Formula & Symmetry & Case & Theory & Remark & (0/−1) level relative to the valence band maximum [eV] \\
\hline
Er$_3$Ga$_5$O$_{12}$ & No. 53 & Er interstitial ($\mathrm{Er_{i}}$) & ML-r2SCAN with HSE06 band edges & further charges may be stable; 4f levels left out & 5.22 \\